Formula; Space group; Theory; Estimated least direct gap [eV]
copper manganese barium oxide (Cu2MnBaO4); P2/m; ML-r²SCAN+U; 0.80
Bi6TiO16V2; C2; ML-HSE; 3.72
titanium magnesium oxide (TiMg5O6); C2/m; ML-r²SCAN; 0.91
Hg2Mg3BrN3; R3; ML-GW (G0W0 from r²SCAN); 2.51
C12H8CuN4O2; P21; ML-HSE; 3.38
mercury tantalum fluoride (HgTaF7); P21/c; ML-HSE; 5.72
SbLaO3; R-3c; ML-r²SCAN; 2.84
ScCu3O4F; I4/mcm; ML-HSE; 3.20
PdRb2I3Br; Amm2; ML-HSE; 2.04
Na5TlSe4; P21/m; ML-HSE; 1.76
LuY17Bi6O36; P1; ML-HSE; 3.75
Si2CO5; Pmc21; ML-HSE; 6.66
strontium lanthanum scandium oxide (SrLa2Sc2O7); I4/mmm; ML-r²SCAN; 4.00
MnGeWO6; P-1; ML-HSE; 2.93
Be(GaH4)2; Fddd; ML-r²SCAN; 5.30
thallium gallium aluminum fluoride (TlGa2AlF6); P-1; ML-r²SCAN; 3.25
Ba3GeO; Fddd; ML-HSE; 0.46
Ba2RuO3; P63mc; ML-r²SCAN; 0.94
lithium thallium silver telluride (LiTl2AgTe2); Ibam; ML-HSE; 1.36
NbO5Sb; Cc; ML-HSE; 4.18
CsTaTeO6; Imma; ML-r²SCANh; 4.33
rubidium thallium indium bromide (RbTlIn2Br8); I-4; ML-r²SCAN+rVV10; 3.59
LaCu2GaO2Se2; P4mm; ML-r²SCAN; 0.64
C22H16Br2O8; P-1; ML-HSE; 3.12